Machine-learning estimates, not calculations

{"compound": "hafnon, HfSiO4", "system": "Re in interstitial configuration in the +1 charge state", "method": "surrogate r2SCAN", "migration barrier [eV]": 1.41}
{"compound": "bulk 2H-MoS2", "system": "Ga on Mo's site next to In on Mo's site", "method": "surrogate HSE06", "remark": "shallow levels aren't counted", "transition level above valence band (-3/-4) [eV]": 1.28}
{"compound": "zinc-blende CdTe", "space_group": "F-43m", "system": "Sn on the Cd sublattice in the first coordination shell of Cl at an interstitial site", "method": "surrogate HSE06", "remark": "shallow levels aren't counted", "ε(+1/-1) referenced to the valence band edge [eV]": 1.17}
{"compound": "cubic In2O3", "system": "Na on In's site next to Si on In's site", "method": "ML-HSE06", "remark": "shallow levels aren't counted", "+2/+1 thermodynamic level (from VBM) [eV]": 0.17}
{"compound": "α-Al2O3", "system": "vacancy on the Al sublattice as a nearest neighbour of an interstitial Mn atom", "method": "ML-HSE06", "energy lowering upon pairing, v_Al(0) + Mn_i(+3) → v_Al–Mn_i(+3) [eV]": 4.06}
{"compound": "crystalline InGaZnO4, with Ga and Zn ordered in rows", "system": "B_Ga-Cd_In pair", "method": "surrogate HSE06", "remark": "shallow levels aren't counted", "distance of the +1/0 level below the conduction band [eV]": 2.68}
{"compound": "hexagonal La2O3", "space_group": "P-3m1", "system": "Ga_La substitution paired with yttrium replacing a lanthanum atom", "method": "ML-predicted HSE06", "binding energy (positive if they attract) (Fermi level at the conduction band's bottom) [eV]": -0.08}
{"compound": "rhombohedral LaAlO3", "space_group": "R-3c", "system": "nearest-neighbor pair of Sn in place of one La atom and C substituting for O", "method": "ML-HSE06", "remark": "shallow levels aren't counted", "ε(+1/0) referenced to the valence band edge [eV]": 2.84}
{"compound": "wurtzite AlN", "space_group": "P63mc", "system": "interstitial Al next to interstitial vanadium (V, which isn't a vacancy)", "method": "ML-estimated HSE06", "E_bind (Al_i (q = +3) + vanadium_i (q = +1) ⇌ (Al_i-vanadium_i) (q = +4), > 0 is attractive) [eV]": -0.68}
{"compound": "wurtzite GaN", "system": "Li replacing a Ga atom next to Y substituting for Ga", "method": "estimated HSE06", "binding energy of the complex formed via Li_Ga(-2) + Y_Ga(0) → Li_Ga–Y_Ga(-2) [eV]": 0.16}
{"compound": "cuprite Cu2O", "system": "0 state of Sn_i", "method": "ML-predicted HSE06", "migration barrier [eV]": 0.56}
{"compound": "monoclinic HfO2", "system": "N on O's site next to a vacancy of O", "method": "ML-estimated HSE06", "binding energy (positive if they attract) (Fermi level at the host's own trapped hole's level) [eV]": -1.52}
{"compound": "silicon", "system": "Au at a site normally held by Si and a single Zn atom replacing Si side by side", "method": "estimated HSE06", "remark": "shallow levels aren't counted", "-1/-2 level below the conduction band minimum [eV]": 0.03}
{"compound": "monoclinic ZrO2", "space_group": "P21/c", "system": "Be at a site normally held by Zr immediately neighbouring an extra C atom between lattice sites", "method": "surrogate HSE06", "remark": "shallow levels aren't counted", "transition level below conduction band (-2/-4) [eV]": 0.79}
{"compound": "zinc-blende AlAs", "space_group": "F-43m", "system": "O_As-Na_i pair", "method": "ML-HSE06", "remark": "shallow levels aren't counted", "depth of the +2/0 level below the CBM [eV]": 1.31}
{"compound": "rock-salt ZrN", "system": "Zr-site Pt with an adjacent Zr vacancy", "method": "ML-predicted r2SCAN", "energy barrier for diffusion (excluding formation) [eV]": 3.65}
{"compound": "ZnO", "space_group": "P63mc", "system": "migration of interstitial cobalt, wurtzite, charge +1", "method": "surrogate HSE06", "migration barrier [eV]": 0.81}
{"compound": "zinc-blende GaAs", "system": "Y on Ga's site next to interstitial Li", "method": "surrogate HSE06", "binding energy with the Fermi level at the conduction band's bottom [eV]": 0.1}
{"compound": "4H-SiC", "system": "As_Si-Ca_C pair", "method": "ML-predicted HSE06", "charge-neutral pair binding energy [eV]": 2.92}
{"compound": "cubic Y2O3", "system": "Co_i-Na_i pair", "method": "ML-HSE06", "remark": "shallow levels aren't counted", "thermodynamic charge transition level (+1/0) from the valence band [eV]": 4.78}
{"compound": "α-quartz SiO2", "system": "H interstitial immediately neighbouring Cd substituting for Si", "method": "ML-predicted HSE06", "remark": "shallow levels aren't counted", "+1/0 transition level relative to the CBM (downward) [eV]": 6.99}
{"compound": "cubic BN", "system": "Mg on B's site next to interstitial Na", "method": "ML-estimated HSE06", "complex binding energy, Mg_B(0) + Na_i(+1) → Mg_B–Na_i(+1) [eV]": 0.87}
{"compound": "diamond (C)", "system": "substitutional Bi atom adjacent to a vanadium interstitial defect", "method": "ML-HSE06", "pairing energy for Bi_C[0] + vanadium_i[0] → (Bi_C-vanadium_i)[0] (isolated defects minus complex) [eV]": 3.23}
{"compound": "diamond-cubic Ge", "system": "vacancy of Ge next to interstitial Cu", "method": "ML-HSE06", "remark": "shallow levels aren't counted", "transition level above valence band (-2/-3) [eV]": 0.54}
{"compound": "rock-salt TaC", "system": "Mg_C-V_C pair", "method": "ML-r2SCAN", "migration barrier [eV]": 4.18}
{"compound": "β-Si3N4", "system": "complex of K occupying one Si site and S substituting for N at nearest-neighbour separation", "method": "ML-HSE06", "neutral binding energy [eV]": 5.63}
{"compound": "rutile TiO2", "space_group": "P42/mnm", "system": "nearest-neighbour pair of Sc substituting for Ti and the Be_Ti substitutional defect", "method": "ML-estimated HSE06", "association energy for Be_Ti(+1) + Sc_Ti(0) → Be_Ti–Sc_Ti(+1) [eV]": 0.71}
{"compound": "zinc-blende ZnS", "system": "complex of Al in place of one Zn atom and Ta on the Zn site", "method": "ML-HSE06", "binding energy when E_F lies at mid-gap [eV]": -0.32}
{"compound": "bixbyite Sc2O3", "system": "Ag on Sc's site next to F on O's site", "method": "ML-HSE06", "fixed-charge binding energy (q = -1) [eV]": 1.05}
{"compound": "bulk 2H-WS2", "system": "Mn_W-Ni_i complex", "method": "estimated HSE06", "pair binding energy for a Fermi level at the valence band's top [eV]": -0.08}
{"compound": "CaF2", "space_group": "Fm-3m", "system": "Cr migration by the interstitial mechanism, fluorite-type, charge +3", "method": "estimated HSE06", "diffusion barrier [eV]": 2.55}
{"compound": "HfZrO4", "space_group": "Pc", "system": "Ba on the Zr sublattice immediately neighbouring substitutional Ga on the Zr site, an ordered alloy", "method": "estimated HSE06", "binding energy of the pair in charge state -1 [eV]": 1.26}